A fitted model's guesses for real and hypothetical materials (not simulated directly).

formula & theory & remark & estimated Tauc gap [eV] \\
\hline
a-As-S-Al (36 at.% S and 21 at.% Al, balance As) & ML-r2SCAN with HSE06's shift & a learned potential made the glass; this method failed a lab check & 1.74 \\
a-SiZrON (36.9 at.% Si, 3.7 at.% Zr, 16 at.% O and 43.4 at.% N) & ML-r2SCAN with HSE06's shift & a learned potential made the glass; this method failed a lab check & 3.69 \\
a-Te-Mg-Ag (32 at.% Mg and 25 at.% Ag, balance Te) & ML-r2SCAN with HSE06's shift & a learned potential made the glass; this method failed a lab check & 1.80 \\
amorphous Zn46Hf37Ta17 oxide & ML-r2SCAN with HSE06's shift & a learned potential made the glass; this method failed a lab check & 4.63 \\